Rough figures, taken from calculations and perturbed at random

[approximate HSE06] diamond-cubic Ge (Fd-3m), substitutional Sb on the Ge sublattice next to an O interstitial: binding energy of the complex formed via Sb_Ge(+1) + O_i(0) → Sb_Ge–O_i(+1) = -0.35 eV
[approximate HSE06] zinc-blende GaAs (F-43m), As substituting for Ga next to B at a Ga site: neutral binding energy = 0.26 eV
[approximate HSE06] monoclinic ZrO2, first-neighbour pair formed by Hf substituting for Zr and the Hf-on-Zr substitution: fixed-charge binding energy (q = 0) = 0.22 eV
[approximate HSE06] baddeleyite-type HfO2, N on O's site next to N on O's site (remark: N_O–N_O(+6) may not be converged): complex binding energy, N_O(+2) + N_O(+4) → N_O–N_O(+6) = 1.44 eV
[approximate HSE06] HfSiO4 (I41/amd), first-neighbour pair formed by a single O vacancy and substitutional N on the O site: neutral binding energy = 1.26 eV
[approximate HSE06] 4H-SiC, O in place of one C atom paired with a Sc_Si substitution: binding energy (positive if they attract) (O_C(+2) + Sc_Si(-1) → O_C–Sc_Si(+1)) = 2.85 eV
[approximate HSE06] α-Al2O3, one Hf atom in place of a host Al atom as a nearest neighbour of Zr substituting for Al (remark: some electrons of Hf_Al–Zr_Al(-3) may be the host's own; some electrons of Hf_Al(-2) may be the host's own): complex binding energy, Hf_Al(-2) + Zr_Al(-1) → Hf_Al–Zr_Al(-3) = 1.6 eV
[approximate HSE06] 2H-MoS2 (P63/mmc), one Ta atom in place of a host Mo atom paired with N on the S sublattice at nearest-neighbour distance: binding energy (positive if they attract) (N_S(0) + Ta_Mo(-1) + h⁺ → N_S–Ta_Mo(0)) = 0.26 eV
[approximate HSE06] beta-Si3N4, vacant Si site in the first coordination shell of the Ti_Si substitutional defect (remark: the host may rearrange around Ti_Si–v_Si(-1); Ti_Si–v_Si can rearrange into a lower defect; v_Si can rearrange into a lower defect): binding energy of the pair in charge state -1 = 0.79 eV
[approximate HSE06] wurtzite AlN, S on N's site next to a vacancy of Al (remark: S_N–v_Al can rearrange into a lower defect; v_Al can rearrange into a lower defect): pair binding energy (S_N(+1) + v_Al(0) → S_N–v_Al(+1)) = 1.88 eV
[approximate HSE06] ZB InP, first-neighbour pair formed by one C atom in place of a host P atom and substitutional C on the P site (remark: the host may rearrange around C_P–C_P(0)): binding energy, neutral complex from neutral partners = 0.45 eV
[approximate HSE06] wurtzite ZnO, Mg_Zn-V_Zn complex: binding energy for E_F pinned at the conduction band's bottom = -0.06 eV
[approximate HSE06] HfZrO4 (Pc), Ga-on-Hf substitution paired with one Sr atom in place of a host Hf atom at nearest-neighbour distance, an ordered alloy (remark: the host may rearrange around Ga_Hf–Sr_Hf(0)): complex binding energy for total charge 0 = 1.32 eV
[approximate HSE06] hexagonal La2O3, complex of an Al atom occupying a La site and Hf at a La site: complex binding energy with E_F at the conduction band's bottom = 0.18 eV
[approximate HSE06] α-quartz SiO2, Al_Si-Hf_Si pair: pair binding energy (Al_Si(0) + Hf_Si(0) → Al_Si–Hf_Si(0)) = 0.38 eV
[approximate HSE06] zinc-blende SiGe (F-43m), P on Ge's site next to Sn on Ge's site, an ordered alloy (remark: P_Ge–Sn_Ge(+1) can rearrange into a lower defect; Sn_Ge(0) can rearrange into a lower defect): binding energy (positive if they attract) (P_Ge(+1) + Sn_Ge(0) → P_Ge–Sn_Ge(+1)) = 0.04 eV